# Output of a DFT surrogate for known or invented materials

Calculations on NaMg(TeO4)F (C2/c, No. 15) with ML-DFT (r2SCAN) yield a static dielectric constant of 8.2.